## YNiSn (F-43m)
ML-r²SCAN results
zero-point energy correction: 25.3 meV atom⁻¹

## cubic titanium(IV) carbonate (Pa3̄, #205)
ML-r²SCAN results
zero-point energy correction: 111 meV atom⁻¹

## hexagonal barium hexahydroxocuprate(II) (P6₃/mmc, #194)
ML-r²SCAN+U results
zero-point energy correction: 152 meV atom⁻¹

## orthorhombic RbRa₇AlF₁₈ (Pma2, #28)
ML-r²SCAN results
zero-point energy correction: 36.8 meV atom⁻¹

## monoclinic Lu₂(SeO₃)₂(SeO₄) (P2₁/c, #14)
ML-r²SCAN results
zero-point energy correction: 68.5 meV atom⁻¹

## CsRb2GeF7 (P4/mbm)
ML-r²SCAN results
zero-point energy correction: 42.8 meV atom⁻¹

## Zr8P3Se6S3 (P-4b2)
ML-r²SCAN+rVV10 results
zero-point energy correction: 36.1 meV atom⁻¹

## triclinic CdTe₄Sb₄S (P1̄, #2)
ML-r²SCAN+rVV10 results
zero-point energy correction: 19.3 meV atom⁻¹

## monoclinic KCu₃Se₂ (C2/m, #12)
ML-r²SCAN+rVV10 results
zero-point energy correction: 22.4 meV atom⁻¹

## hexagonal WOS (P6̄m2, #187)
ML-r²SCAN+rVV10 results
zero-point energy correction: 64.6 meV atom⁻¹

## hexagonal Ti₂Mn₃Tc₆Ru₉ (P6̄m2, #187)
ML-r²SCAN results
zero-point energy correction: 35.0 meV atom⁻¹

## monoclinic Ca₇MgSn₈O₂₄ (Pc, #7)
ML-r²SCAN results
zero-point energy correction: 64.0 meV atom⁻¹